Estimates, from a fitted model

compound | ML-estimated lattice parameter a [nm]
NiC2 (Pa-3) is 0.4451
Se3Ni2 (P-3m1, #164) is 0.5146
KBeP (P4/nmm, #129) is 0.4020
Cs3ErTe3O12 (R3c, #161) is 1.050
V3ZnPd5 (R-3) is 0.673
Ca9Cr6Cl2 (I41, #80) is 0.786
Dy10SiZn3 (P63/mmc, #194) is 0.817
Co2GeSe (I-42d) is 0.5351
Ta0.92Pt0.08 (Im-3m, #229) is 0.797
Ba4Mn2Te4I5 (I4/m, #87) is 0.924
LaPd2N2 (I4/mmm) is 0.3936
Gd2Ni2Sn (P4/mbm, #127) is 0.734
F2 (P63/mmc, #194) is 0.4390
YZrBr2 (R-3m, #166) is 0.4116
PrCoMg (P-62m) is 0.754
LiCo3H6Se8O24 (R-3) is 0.929
Cs3SmW3O12 (R3c, #161) is 1.141
PrInNi2 (Fm-3m, #225) is 0.5981
η-Hf4Ni2O is 1.276
Gd5Sn1.5Sb1.5 (P63/mcm, #193) is 0.907
SrMg2P2 (P-3m1) is 0.4335
CeCPt3 (P4mm, #99) is 0.4207
GdMn4Zn3O12 (Im-3, #204) is 0.816
Ce3AlCoS7 (P63, #173) is 1.024
Sr(SbS3)2 (P-31m, #162) is 0.657
AlFeCoRu (F-43m, #216) is 0.5849
La0.8Pr0.2Co9Ge4 (I4/mcm, #140) is 0.763
Li0.4W0.75Zn0.25O3 (Im-3, #204) is 0.5821
ErCu7.7Sn4.3 (I4/mmm) is 0.703
Co21Sn2B6 (Fm-3m, #225) is 1.031
Ce2Pb2I (P-6m2, #187) is 0.5550
Ce3NiInS7 (P63, #173) is 1.028